Q: What does ML-r2SCAN meta-GGA give for Hf2O3Cl3 in #38?
A: The r2SCAN gap without the coupling is 2.23 eV.

Task: estimate the ML-r2SCAN meta-GGA result for HfRu2Se6 in #5.
Answer: r2SCAN gap without the coupling 0.27 eV

Task: estimate the ML-r2SCAN meta-GGA result for BiRh(SO3)3 in P212121.
Answer: r2SCAN gap without the coupling 2.24 eV

Task: estimate the ML-r2SCAN meta-GGA result for Cs3Sr2PaS6 in C2/m.
Answer: r2SCAN gap without the coupling 2.41 eV

Task: estimate the ML-r2SCAN meta-GGA result for C6H16GaFO in #4.
Answer: r2SCAN gap without the coupling 5.50 eV

Task: estimate the ML-r2SCAN meta-GGA result for Rb2Na2TeS in P4mm.
Answer: r2SCAN gap without the coupling 2.59 eV

Task: estimate the ML-r2SCAN meta-GGA result for GaBrI2 in #2.
Answer: r2SCAN gap without the coupling 2.53 eV

Task: estimate the ML-r2SCAN meta-GGA result for RbCaCdCl5 in C2/c.
Answer: r2SCAN gap without the coupling 4.70 eV

Q: What does ML-r2SCAN meta-GGA give for CdGe2Cl6 in C2/m?
A: The r2SCAN gap without the coupling is 3.31 eV.

Q: What does ML-r2SCAN meta-GGA give for KTlZn2Te3 in P1?
A: The r2SCAN gap without the coupling is 1.60 eV.

Q: What does ML-r2SCAN meta-GGA give for C10H7NS in #2?
A: The r2SCAN gap without the coupling is 2.77 eV.

Q: What does ML-r2SCAN meta-GGA give for In5AlF8 in #82?
A: The r2SCAN gap without the coupling is 2.46 eV.

Q: What does ML-r2SCAN meta-GGA give for lithium titanyl arsenate (LiTiO(AsO4)) in #62?
A: The r2SCAN gap without the coupling is 3.84 eV.

Task: estimate the ML-r2SCAN meta-GGA result for Mg2(PO4)I in #33.
Answer: r2SCAN gap without the coupling 4.76 eV

Q: What does ML-r2SCAN meta-GGA give for GaSiO3 in #162?
A: The r2SCAN gap without the coupling is 4.62 eV.

Task: estimate the ML-r2SCAN meta-GGA result for Sr5Sn2Sb6 in #4.
Answer: r2SCAN gap without the coupling 0.30 eV

Task: estimate the ML-r2SCAN meta-GGA result for AlAgSbF in #155.
Answer: r2SCAN gap without the coupling 0.32 eV

Task: estimate the ML-r2SCAN meta-GGA result for Cs12Ca6Mg3I20Cl10 in #111.
Answer: r2SCAN gap without the coupling 4.17 eV

Q: What does ML-r2SCAN meta-GGA give for Cs2Be3S4 in #72?
A: The r2SCAN gap without the coupling is 3.70 eV.

Task: estimate the ML-r2SCAN meta-GGA result for C11Li11IN2O2 in P-1.
Answer: r2SCAN gap without the coupling 1.73 eV

Task: estimate the ML-r2SCAN meta-GGA result for K3MgCl5 in #140.
Answer: r2SCAN gap without the coupling 5.45 eV

Q: What does ML-r2SCAN meta-GGA give for PaTlAgBr4Cl2 in C2/m?
A: The r2SCAN gap without the coupling is 1.21 eV.

Q: What does ML-r2SCAN meta-GGA give for CaMg2AsP in #156?
A: The r2SCAN gap without the coupling is 1.71 eV.

Task: estimate the ML-r2SCAN meta-GGA result for Y2SeF4 in P42/mnm.
Answer: r2SCAN gap without the coupling 3.70 eV

Task: estimate the ML-r2SCAN meta-GGA result for SrGe2O5 in #64.
Answer: r2SCAN gap without the coupling 2.97 eV

Task: estimate the ML-r2SCAN meta-GGA result for BaAg2SnSe3S in P1.
Answer: r2SCAN gap without the coupling 0.50 eV

Q: What does ML-r2SCAN meta-GGA give for RbNa3Li2Cl6 in C2/m?
A: The r2SCAN gap without the coupling is 5.94 eV.

Task: estimate the ML-r2SCAN meta-GGA result for Rb2ZnSbH in #11.
Answer: r2SCAN gap without the coupling 1.91 eV

Task: estimate the ML-r2SCAN meta-GGA result for ytterbium(II) hydride (YbH2) in #61.
Answer: r2SCAN gap without the coupling 0.37 eV

Q: What does ML-r2SCAN meta-GGA give for Cs2HgRhF6 in I4/mmm?
A: The r2SCAN gap without the coupling is 0.72 eV.

Task: estimate the ML-r2SCAN meta-GGA result for Pb3SnO4 in #31.
Answer: r2SCAN gap without the coupling 1.59 eV

Q: What does ML-r2SCAN meta-GGA give for NaLiYF5 in C2/c?
A: The r2SCAN gap without the coupling is 7.82 eV.